Surrogate-model predictions

We ran ML-HSE06 on the Te–vacancy complex (Te_{Si}–V_{C}) in β-CSi and found that its Eb for Te_{Si}^+2 + V_{C}^0 + e⁻ -> (Te_{Si}-V_{C})^+1 (> 0 is attractive) is 2.71 eV.
We ran ML-HSE06 on the Al–vacancy pair (Al_{Si}–V_{Si}) in diamond cubic Si and found that its Eb for neutral defects (> 0 is attractive) is 1.76 eV.
When the Ga–Mg complex (Ga_{C}–Mg_{C}) in diamond (C) is calculated with estimated HSE06, the Eb for neutral defects (> 0 is attractive) is 4.69 eV.
When the P–Y complex (P_{Ga}–Y_{Ga}) in α-GaN is calculated with estimated HSE06, the Eb for neutral defects (> 0 is attractive) is 0.54 eV.
We ran ML-predicted HSE06 on the Mg–Si complex (Mg_{W}–Si_{Se}) in 2H-Se2W and found that its Eb for Mg_{W}^0 + Si_{Se}^0 + h⁺ -> (Mg_{W}-Si_{Se})^+1 (> 0 is attractive) is 1.53 eV.
When K on Si's site next to Y on Si's site in Si2N2O (space group Cmc21) is calculated with estimated HSE06, the Eb for K_{Si}^0 + Y_{Si}^-1 -> (K_{Si}-Y_{Si})^-1 (> 0 is attractive) is 1.18 eV.
When the F–Na complex (F_{O}–Na_{i}) in cuprite Cu2O is calculated with estimated HSE06, the Eb for F_{O}^-1 + Na_{i}^+1 -> (F_{O}-Na_{i})^0 (> 0 is attractive) is 0.79 eV.
When the Nb–O complex (Nb_{Al}–O_{i}) in α-Al2O3 (space group R-3c, rhombohedral) is calculated with estimated HSE06, the Eb for Nb_{Al}^+1 + O_{i}^-2 -> (Nb_{Al}-O_{i})^-1 (> 0 is attractive) is 2.16 eV.
We ran surrogate HSE06 on the Ag–Ni complex (Ag_{Zn}–Ni_{i}) in wurtzite OZn and found that its Eb for Ag_{Zn}^0 + Ni_{i}^+1 -> (Ag_{Zn}-Ni_{i})^+1 (> 0 is attractive) is 1.31 eV.
We ran estimated HSE06 on the Cl–Si complex (Cl_{Ge}–Si_{Ge}) in diamond-cubic Ge and found that its Eb for Cl_{Ge}^-1 + Si_{Ge}^0 -> (Cl_{Ge}-Si_{Ge})^-1 (> 0 is attractive) is 0.26 eV.
When the C–Nb complex (C_{Sn}–Nb_{Sn}) in α-OSn is calculated with ML-estimated HSE06, the Eb for C_{Sn}^0 + Nb_{Sn}^+1 -> (C_{Sn}-Nb_{Sn})^+1 (> 0 is attractive) is 0.31 eV.
We ran estimated HSE06 on the P–Zr complex (P_{O}–Zr_{Hf}) in HfO2 (space group Pca2_1, orthorhombic) and found that its Eb for EF = Ev + Eg/2 (> 0 is attractive) is 0.05 eV.
When Sb on Zr's site next to W on Zr's site in monoclinic ZrO2 (space group P21/c) is calculated with ML-HSE06, the Eb for Sb_{Zr}^-1 + W_{Zr}^0 -> (Sb_{Zr}-W_{Zr})^-1 (> 0 is attractive) is 0.11 eV.
When the C–Cl complex (C_{O}–Cl_{O}) in alpha-BeO is calculated with surrogate HSE06, the Eb for n-type limit, EF = Ec (> 0 is attractive) is 0.06 eV.
We ran ML-estimated HSE06 on the Y–O complex (Y_{Si}–O_{i}) in β-N4Si3 (space group P6_3/m, hexagonal) and found that its Eb for Y_{Si}^-1 + O_{i}^-1 -> (Y_{Si}-O_{i})^-2 (> 0 is attractive) is 0.21 eV.
When the As–Ge complex (As_{O}–Ge_{Ga}) in monoclinic Ga2O3 is calculated with ML-estimated HSE06, the Eb for EF = Ev + Eg/2 (> 0 is attractive) is -0.05 eV.